Task: estimate the ML-DFT (r2SCAN) result for tetragonal Co5InBi2 [I-4, no. 82].
Answer: imaginary part of the interband dielectric function at 1.5 eV 29.8

Q: What does ML-DFT (r2SCAN) give for rhombohedral Sr2CuSi [R3m, no. 160]?
A: The imaginary part of the interband dielectric function at 1.5 eV is 12.5.

Task: estimate the ML-DFT (r2SCAN) result for orthorhombic RhGa2Ge [Pnma, no. 62].
Answer: imaginary part of the interband dielectric function at 1.5 eV 29.2

Task: estimate the ML-DFT (r2SCAN) result for cubic CeIr3C [Pm-3m, no. 221].
Answer: imaginary part of the interband dielectric function at 1.5 eV 20.4

Q: What does ML-DFT (r2SCAN) give for tetragonal Ga2Ag3ZnIn4 [P-4m2, no. 115]?
A: The imaginary part of the interband dielectric function at 1.5 eV is 31.1.

Q: What does ML-DFT (r2SCAN) give for hexagonal Sr8MgZn19Cu2Ir3 [P-6, no. 174]?
A: The imaginary part of the interband dielectric function at 1.5 eV is 21.7.

Task: estimate the ML-DFT (r2SCAN) result for cubic MnFePtSi [F-43m, no. 216].
Answer: imaginary part of the interband dielectric function at 1.5 eV 16.3

Q: What does ML-DFT (r2SCAN) give for hexagonal Y6Al4Si2Tc3C6 [P63/mmc, no. 194]?
A: The imaginary part of the interband dielectric function at 1.5 eV is 19.7.